Output of a DFT surrogate for known or invented materials (not first-principles results)

When Ni (111)/1L-PtSe2 is calculated with ML-r2SCAN+rVV10, the Wad (unrelaxed) is 1.63 J m⁻².
We ran ML-r2SCAN on KBaLaSi3O9 in P-1 and found that its ε∞ is 2.87.
When Pt35GeS36 in Pmm2 is calculated with ML-HSE06, the predicted band-gap energy is 0.98 eV.
When the SiHf–a-SiO2 interface is calculated with ML-r2SCAN (remark: a learned potential made the glass), the W_sep (unrelaxed) is 1.29 J m⁻².
When DyNiSb (110) (F-43m) contacted by Na (110) (Im-3m) is calculated with ML-r2SCAN+rVV10 with HSE06 band edges (remark: this method failed a lab check; 4f levels left out), the electron barrier height is 0.23 eV.
When Ge4As2Te7 (0001) (R-3m) contacted by PtCoO2 (01-12) (R-3m) is calculated with ML-r2SCAN+rVV10 with HSE06 band edges (remark: this method failed a lab check), the electron barrier height is 0.14 eV.
When In (101)/PtCoO2 (11−20) is calculated with ML-r2SCAN+rVV10 (remark: this method failed a lab check), the W_sep is 1.97 J m⁻².
We ran ML-r2SCAN on MgTiN2 in I41/amd (remark: without LO-TO splitting) and found that its top zone-centre optical mode is 635 cm⁻¹.
When Co_{Al} in Al4Sb3As in P-43m is calculated with ML-HSE06 (remark: further charges may be stable), the (0/−) charge transition level above the VBM is 0.09 eV.
When a Co15PGe4(001) slab in P4/mmm is calculated with ML-r2SCAN, the E_surf is 1.88 J m⁻².
When V_{K}⁰ in K7Cu3O2 in I4/mmm (K-rich regime) is calculated with ML-r2SCAN, the formation energy is 0.77 eV.
We ran ML-r2SCAN+rVV10 on Sc5GeSe5 in C2/m and found that its plasma energy is 2.75 eV.
We ran ML-r2SCAN0 on HgZn2F5 in Cmcm and found that its ε∞ is 2.91.
When the interface of In0.25Ga0.75Sb with InAs0.9375Sb0.0625, coherently strained to (001)-oriented InAs is calculated with ML-HSE06 + SOC (remark: this method failed a lab check), the CBM of InAs0.9375Sb0.0625 relative to In0.25Ga0.75Sb is -0.81 eV.
When the ScZn12–Si (001) interface, with interfacial Ge is calculated with ML-r2SCAN, the interfacial energy γ is 0.90 J m⁻².
We ran ML-r2SCAN+rVV10 with HSE06 band edges on S_{Zn} in MgZnS2 in Pmc21 (remark: further charges may be stable) and found that its (+/0) charge transition level above the VBM is 0.88 eV.